Values estimated by a neural network

We ran ML-r2SCAN on orthorhombic V11Rh (space group Immm) and found that its plasma frequency is 5.44 eV.